ML-DFT-r2SCAN gives the (001) face of NPdVZr2 (P4/mmm) a work function Φ of 3.3 eV.

ML-DFT-HSE06 predicts that La2O5Re (I4/m) has an electronic part of the relative permittivity (ε_el) of 4.8.

ML-r2SCAN+rVV10 gives the (100) face of Mg2S4Sn (Ama2) (from the bulk band edges) an ionization energy of 6.8 eV.

ML-r2SCAN+rVV10 predicts that amorphous Si66Ni27Ca7 oxynitride with 67% N (remark: a learned potential made the glass) has a formation energy per atom of -1.5 eV/atom.

ML-r2SCAN with HSE06 band edges predicts that an indium-on-magnesium antisite in Ag2In2MgTe5 (Cm) (in the growth that favours it most) (remark: further charges may be stable) has a formation energy for E_F in the middle of the band gap of 0.2 eV.

ML-r2SCAN+rVV10 predicts that O24Ru2SSe3Y6 (P-1) has an E_form of -2.3 eV/atom.

ML-r2SCAN+rVV10 predicts that SbSn2TeY (R-3m) has a B_0 of 41 GPa.

ML-r2SCAN and HSE06 gives Cu2F12GeSi (R-3m) an electronic part of the relative permittivity (ε_el) of 2.1.

ML-DFT-r2SCAN predicts that Ca3Cu6La2Pd6 (P1) has a plasma frequency of 3.0 eV.

ML-r2SCAN+rVV10 gives the (010) face of As16Bi6S18Se21 (Aea2) (from the bulk band edges) an ionization energy of 5.7 eV.

ML-DFT-HSE06 predicts that the (210) surface of Sr3Ga2O5Cl2 (P212121) (from the bulk band edges) has an ionization energy of 6.9 eV.

ML-r2SCAN and HSE06 predicts that CaF6Ir (R-3) has a static dielectric constant of 4.8.